Neither calculated nor measured, every value below is a machine-learned model's estimate of what the named method would find. Some random noise has been added.

The ML-HSE value of the complex binding energy (neutral defects, positive = bound) for As on N's site next to interstitial Ta in BN (F-43m) is about 0.9 eV.
Question: For the complex formed when a single ruthenium interstitial joins the S2V cluster in Si-I (remark: all defects neutral), what is the interstitial trapping energy in ML-HSE? Answer: 2.4 eV.
With exchange and correlation described by ML-HSE, the binding energy (neutral pair from neutral constituents, > 0 is attractive) for Bi on Ga's site next to O on As's site in zinc-blende GaAs (F-43m) is 2.2 eV.
ML-HSE predicts the binding energy (positive if they attract) (between neutral defects) for the Sb_O-Mo_Ti associate in rutile (TiO2) to be -0.4 eV.
Property: binding energy of the complex (isolated defects minus complex) for neutral pair from neutral constituents; system: a pair made of a B-on-Ge substitution and a Zr-on-Ge substitution (B_{Ge}–Zr_{Ge}) in zinc-blende SiGe (No. 216, ordered mixed crystal); ML-HSE value: 0.5 eV.
The binding energy of the complex (neutral pair from neutral constituents, energy cost of separating the pair) for a vanadium dopant on a Si site next to a Sc interstitial defect in zinc-blende SiGe (No. 216, ordered alloy phase), according to ML-HSE, is 1.3 eV.
Within ML-HSE, the association energy for neutral defects (energy cost of separating the pair) for the Cu_Si–Feᵢ complex in zinc-blende SiGe (an ordered alloy) comes to about 1.93 eV.
For an overlayer of Cu (111) on ZrO2 (-111) (baddeleyite type) with 0.20 ML of nitrogen at the buried interface (remark: not checked against measurements), the relaxed work of separation (cost per unit area of detaching the film, with the impurity on the more favourable face) expected from ML-r²SCAN is 0.96 J m⁻².
Note on Ni (111) on fluorite-type BaF2 (111) with a sheet density of 1.2e15 carbon atoms per cm² where the two meet (remark: not checked against measurements): relaxed work of adhesion with ML-r²SCAN is 0.27 J m⁻².
Density functional theory with ML-HSE puts the complex binding energy (neutral defects, positive = bound) for the Al–Ta complex (Al_i–Ta_i) in Si at 0.7 eV.
The ML-r²SCAN+rVV10 functional places the relaxed separation work (lower of the values for leaving the impurity on the film or on the substrate) for CoAl (110) on Mo-terminated A15-type Mo3Si (001) with 1.1e15 silicon atoms per square centimetre where the two meet (remark: this method has passed no lab check, and failed one on pairs that react) at 3.6 J m⁻².
With ML-HSE, the binding energy (positive if they attract) (between neutral defects) for interstitial N next to interstitial Ta in zinc-blende ZnS (F-43m) is 4.8 eV.
Going by ML-HSE, the overall cluster binding energy (all species neutral, positive when more stable than the fully separated parts) for the vacancy-centred Bi2V cluster in Ge (germanium) should be 3.5 eV.
